# Neural-network predictions

We ran ML-r2SCAN on monoclinic erbium actinium strontium oxide (ErAcSrO4) (space group P21) and found that its ion-clamped dielectric constant is 3.92.

When a Zr3Nb gate on a-Al2O3, with 4.5 O/nm² at the interface is calculated with ML-r2SCAN (remark: a learned potential made the glass; this method failed a lab check), the effective work function is 3.68 eV.

We ran ML-r2SCAN+rVV10 with HSE06 band edges on a Cd vacancy in tetragonal magnesium cadmium zinc sulfide (MgCdZn2S4) (space group P-4m2) (remark: further charges may be stable) and found that its E(-1/0) - E_VBM is 1.12 eV.

When tetragonal La-Pd-Y compound LaPdY3 (space group I4mm) is calculated with ML-r2SCAN, the resistivity ρ at 300 K is 114 μΩ·cm.

When orthorhombic magnesium chromium oxide (MgCrO4) (space group Cmcm) is calculated with ML-HSE06, the ion-clamped dielectric constant is 3.46.

When monoclinic yttrium magnesium tin oxide (Y2MgSnO6) (space group P21) is calculated with ML-r2SCAN, the direction-averaged coefficient of linear thermal expansion (CLTE) at 300 K is 7.9 10⁻⁶/K.

When glassy Si0.66Zr0.22Al0.12O0.368N1.048 is calculated with ML-r2SCAN+rVV10 (remark: a learned potential made the glass), the formation energy is -1.69 eV per atom.

When P63/mmc WS2(0001) on F-43m GaSb(111)B, fit 3 is calculated with ML-r2SCAN+rVV10 (remark: this method failed a lab check), the work of separation per unit area is 0.30 J m⁻².

When Sc4PdAg2Ga (space group R-3m) is calculated with ML-r2SCAN, the formation enthalpy is -0.54 eV per atom.

When triclinic Ga2RaSiS6 (space group P1) is calculated with ML-HSEsol, the predicted energy gap is 3.93 eV.

We ran ML-r2SCAN on cubic Mo-Co compound MoCo3 (space group Pm-3m) and found that its predicted energy gap is 0.00 eV.

We ran ML-G0W0 with spin-orbit coupling on tetragonal silver indium tin selenide (AgInSnSe4) (space group I-4) and found that its predicted energy gap is 1.65 eV.